* Y₂O₃ in Ia3̄, cubic, Mn-on-Y substitution: ML-r²SCAN with HSE06 band edges (remark: further charges may be stable) transition level above valence band (+1/0) 2.10 eV
* Na4Y3NpS8 in R-3m, La on Na's site: ML-r²SCAN+rVV10 with HSE06 band edges (remark: further charges may be stable) transition level above valence band (+1/0) 1.93 eV
* Ra6Bi2AsP in P21/c, As vacancy: ML-r²SCAN+rVV10 with HSE06 band edges (remark: further charges may be stable) transition level above valence band (+1/0) 1.06 eV
* cation-ordered wurtzite WZn₃N₄, Ca-on-Zn substitution: ML-r²SCAN with HSE06 band edges (remark: further charges may be stable) transition level above valence band (+1/0) 0.02 eV
* Ga₂MnSe₃S in P1, triclinic, Ga interstitial: ML-HSE06 (remark: further charges may be stable) transition level above valence band (+1/0) 2.48 eV
* Sn₂InBi₃Se₈ in C2/m, monoclinic, Sb-on-Sn substitution: ML-HSE06 (remark: further charges may be stable) transition level above valence band (+1/0) 0.66 eV
* MgSiP2 in P21/c, interstitial P: ML-r²SCAN with HSE06 band edges (remark: further charges may be stable) transition level above valence band (+1/0) 0.88 eV
* 3C-AlN, N interstitial: ML-HSE06 (remark: further charges may be stable) transition level above valence band (+1/0) 2.39 eV
* Mg5Se4S in Immm, F on Se's site: ML-HSE06 (remark: further charges may be stable) transition level above valence band (+1/0) 2.72 eV
* Ga₂Se₃ in Cc, monoclinic, Mg-on-Se substitution: ML-r²SCAN+rVV10 with HSE06 band edges (remark: further charges may be stable) transition level above valence band (+1/0) 1.16 eV
* CuLa₃O₆ in P1̄, triclinic, vacant Cu site: ML-r²SCAN with HSE06 band edges (remark: further charges may be stable) transition level above valence band (+1/0) 0.96 eV
* InBiBa₂S₅ in Cmc2₁, orthorhombic, Te-on-Bi substitution: ML-HSE06 (remark: further charges may be stable) transition level above valence band (+1/0) 1.47 eV